Neither calculated nor measured, every value below is a machine-learned model's estimate of what the named method would find. Some random noise has been added.

At the estimated HSE06 level, the pair dissociation energy (energy needed to split the neutral pair into isolated neutral defects) for the In-on-Ge substitution and a substitutional Mn atom in adjacent positions in the germanium lattice is 0.2 eV.
[estimated HSE06] The neutral-state binding energy for Si2N2O containing the P_N substitutional defect and H occupying one O site as nearest neighbours is about 0.6 eV.
Our estimated HSE06 estimate of the incremental binding energy (separate cluster and interstitial minus the combined complex, all neutral) for the complex formed when N at an interstitial site joins the dopant-decorated vacancy Te2V in germanium is 1.8 eV.
The short answer is that the estimated HSE06 binding energy for the Mg_Si substitutional defect and substitutional C on the Ge site on neighbouring sites in SiGe, ordered as zinc blende (the real alloy is random) (remark: all defects neutral) is 0.93 eV.
Here the pair binding energy for the Nb-on-Si substitution immediately neighbouring Te occupying one O site in Si2N2O (Cmc21) (remark: all defects neutral) is given by estimated HSE06 as -0.55 eV.
Our estimated HSE06 estimate of the binding energy (energy released when two neutral defects form a neutral pair) for the Ni interstitial and substitutional H on the Ge site side by side in SiGe, ordered as zinc blende (the real alloy is random) is 3.4 eV.
Q: What is the estimated r2SCAN interfacial work of separation (both surfaces relaxed, impurity retained by the one that binds it more strongly) for a film of Rh(111) on MgF2(101) (rutile structure) with 9.8 atoms/nm² of F at the interface (remark: not checked against measurements)? A: 0.4 J/m2.
Applied to an extra H atom between lattice sites as a nearest neighbour of P at a site normally held by O in quartz-type GeO2 (remark: all defects neutral), estimated HSE06 gives the binding energy as 2.70 eV.
We consider an extra Au atom between lattice sites at the buried interface of Pt (fcc)-covered SiGe(110) (remark: an idealized interface), for which the estimated r2SCAN segregation energy (best interface site versus semiconductor bulk, negative values favour pile-up) is -3.0 eV.
According to estimated HSE06, the overall cluster binding energy (all species neutral, positive when more stable than the fully separated parts) for a monovacancy with two Te substituted in its first shell in Ge equals 4.87 eV.
The pair binding energy (neutral charge states, negative if unbound) obtained with estimated HSE06 for a vacancy on the O sublattice and Y at a site normally held by La side by side in rhombohedral LaAlO3 is 0.2 eV.
